Mn3In6TeMo2O24 [Cmmm] was studied in ML-r²SCAN (remark: without LO-TO splitting), where its top zone-centre optical mode equals 828 cm-1.

Be2P2Se6 [R-3] was studied in ML-r²SCAN+rVV10 (remark: without LO-TO splitting), where its top zone-centre optical mode equals 565 cm-1.

CaLaTiAsO6 [P1] was studied in ML-r²SCAN (remark: without LO-TO splitting), where its top zone-centre optical mode equals 787 cm-1.

U(AsS4)F [C2/c] was studied in ML-r²SCAN (remark: without LO-TO splitting), where its top zone-centre optical mode equals 454 cm-1.

Ni8Re3MnO22 [P1] was studied in ML-r²SCAN (remark: without LO-TO splitting), where its top zone-centre optical mode equals 953 cm-1.

Within ML-r²SCAN, Sc7Se6S [R-3] (remark: without LO-TO splitting) is found to have a top zone-centre optical mode of 324 cm-1.

Ir6Si2B [P-62m] was studied in ML-r²SCAN (remark: without LO-TO splitting), where its top zone-centre optical mode equals 586 cm-1.

Within ML-HSE06, AlNaSi2O6 [C2/c] (remark: without LO-TO splitting) is found to have a top zone-centre optical mode of 1105 cm-1.

Bi2Ba5O2 [Cc] was studied in ML-r²SCAN (remark: without LO-TO splitting), where its top zone-centre optical mode equals 329 cm-1.

Within ML-r²SCAN+rVV10, GaSrPO [P6_3mc] (remark: without LO-TO splitting) is found to have a top zone-centre optical mode of 650 cm-1.

Ca2HBr2F [P-4m2] was studied in ML-r²SCAN+rVV10 (remark: without LO-TO splitting), where its top zone-centre optical mode equals 930 cm-1.

Within ML-r²SCAN, Ga2Si [P2/c] (remark: without LO-TO splitting) is found to have a top zone-centre optical mode of 346 cm-1.

Within ML-r²SCAN+rVV10, TbCuS2 [P21/c] (remark: without LO-TO splitting) is found to have a top zone-centre optical mode of 334 cm-1.

Within ML-r²SCAN, orthorhombic TiTb2O5 (remark: without LO-TO splitting) is found to have a top zone-centre optical mode of 852 cm-1.

VBa2Te4 [P2_1/m] was studied in ML-r²SCAN+U+rVV10 (remark: without LO-TO splitting), where its top zone-centre optical mode equals 285 cm-1.

Within ML-r²SCAN+rVV10, Ag2Sr4RaSe2S4 [R-3m] (remark: without LO-TO splitting) is found to have a top zone-centre optical mode of 251 cm-1.

Bi3AcO6 [R-3] was studied in ML-r²SCAN (remark: without LO-TO splitting), where its top zone-centre optical mode equals 599 cm-1.

Ca3Cd2O5 [C2/m] was studied in ML-r²SCAN (remark: without LO-TO splitting), where its top zone-centre optical mode equals 481 cm-1.

Within ML-r²SCAN, CrAl15Zn8O32 [R-3m] (remark: without LO-TO splitting) is found to have a top zone-centre optical mode of 793 cm-1.

Within ML-r²SCAN+rVV10, Ga3AsP2 [Cc] (remark: without LO-TO splitting) is found to have a top zone-centre optical mode of 374 cm-1.

Lu4Ca3S9 [R3] was studied in ML-r²SCAN (remark: without LO-TO splitting), where its top zone-centre optical mode equals 334 cm-1.

HfCaB2S6 [R-3] was studied in ML-r²SCAN (remark: without LO-TO splitting), where its top zone-centre optical mode equals 806 cm-1.

Within ML-r²SCAN, Zn2HgRb3F9 [P-3m1] (remark: without LO-TO splitting) is found to have a top zone-centre optical mode of 482 cm-1.

Within ML-r²SCAN, Sr2CuFeO3Se [P4/nmm] (remark: without LO-TO splitting) is found to have a top zone-centre optical mode of 635 cm-1.